# Estimates from a network trained on simulations for materials that may not exist

Q: What does an ML model of a dielectric-dependent hybrid+SOC give for the β-Al0.75Ga1.25O3/β-Al1.5Ga0.5O3 interface, strained to β-AlIn0.25Ga0.75O3 (−201) (remark: this method failed a lab check)?
A: The conduction-band edge of β-Al1.5Ga0.5O3 above that of β-Al0.75Ga1.25O3 is 0.64 eV.

Task: estimate the ML-r²SCAN+rVV10 result for a-Se0.54In0.17Ge0.15P0.14 (remark: a learned potential made the glass).
Answer: ρ 4.69 g/cm3

Task: estimate the ML-r2SCAN meta-GGA result for amorphous aluminum silicon oxynitride (Si/(Al+Si) = 0.45, N/(N+O) = 0.47) (remark: a learned potential made the glass).
Answer: ε_s 8.4

Q: What does ML-HSE06 hybrid DFT give for Ba3Tm6Ni5Rh2O20 (P-31m)?
A: The high-frequency relative permittivity is 4.45.

Task: estimate the ML-r2SCAN meta-GGA result for Ba solute in Mo at 450 K.
Answer: ΔG_seg (bulk → GB) -2.56 eV

Task: estimate the ML-r2SCAN meta-GGA result for LiNbTeO6 (P-31c).
Answer: shear modulus G 44.3 GPa

Task: estimate the ML-r2SCAN meta-GGA result for CaZr5B6Te (R-3m).
Answer: mean linear CTE at room temperature 7.4 ppm/°C

Task: estimate the ML-r²SCANh result for NaNiVO4 (P2_1).
Answer: ΔH_f -2.17 eV per atom

Q: What does ML-r2SCAN meta-GGA give for the (100) surface of Sr2Zr3O8 (C2/m) (from the bulk band edges)?
A: The ionization potential (IP) is 3.78 eV.

Q: What does ML-r²SCAN+rVV10 give for a-Sb0.6Se0.31As0.09 (remark: a learned potential made the glass)?
A: The formation energy relative to the pure elements is -0.01 eV per atom.

Task: estimate the ML-r²SCAN+rVV10 result for the (102) surface of CdBeSe2 (Pmc21) (from the bulk band edges).
Answer: ionization potential (IP) 5.89 eV

Task: estimate the ML-r2SCAN meta-GGA result for Au solute in Al at 500 K.
Answer: ΔG_seg (bulk → GB) -0.45 eV

Q: What does ML-r²SCAN+rVV10 give for Sr2Ga2O5(111) (Pbam) (from the bulk band edges)?
A: The ionization potential (IP) is 4.73 eV.

Task: estimate the ML-r²SCAN+rVV10 result for a neutral In vacancy in InAlSb2 (P2/m) (In-rich).
Answer: formation energy 2.38 eV

Q: What does ML-r²SCAN+rVV10 give for the orthorhombic ZrGe2 (021)/fcc Cu (100) interface, lattice match 3 (remark: this method failed a lab check)?
A: The interfacial work of separation is 2.52 J m⁻².

Task: estimate the ML-r2SCAN meta-GGA result for Pr2Pd4SnSb3 (P-4m2).
Answer: ΔH_f -0.89 eV per atom

Q: What does ML-HSE06 hybrid DFT give for Y3In2Ga3O12 (Ia-3d)?
A: The predicted band gap is 4.67 eV.

Task: estimate the ML-r²SCAN+rVV10 result for amorphous Al41Nb36Ta23 oxide (remark: a learned potential made the glass).
Answer: formation energy relative to the pure elements -3.01 eV per atom

Q: What does ML-r2SCAN meta-GGA give for YHf(101) (Pmma)?
A: The E_surf is 1.33 J m⁻².

Task: estimate the ML model of the study of adsorption in HSE06 (starting from r²SCAN+rVV10's structures) result for the (21-31) surface of BiCuP2Se6 (R-3).
Answer: DFT-HSE06 adsorption energy of atomic oxygen 1.63 eV

Q: What does ML-r²SCAN+rVV10 give for a-As0.46Se0.36Ge0.18 (remark: a learned potential made the glass)?
A: The formation energy relative to the pure elements is -0.02 eV per atom.

Task: estimate the ML-r²SCAN+rVV10 result for RuAl (110) in contact with N-terminated Ta2N (0001) (ε-Fe2N type) (remark: this method failed a lab check).
Answer: interfacial work of separation 2.88 J m⁻²

Task: estimate the ML-r2SCAN meta-GGA result for Mo3Ti on amorphous HfO2 (remark: a learned potential made the glass; this method failed a lab check).
Answer: Φ_m,eff 3.78 eV

Q: What does ML-r2SCAN meta-GGA give for the CuSe2–GaN (0001) interface?
A: The specific interfacial energy is 1.14 J m⁻².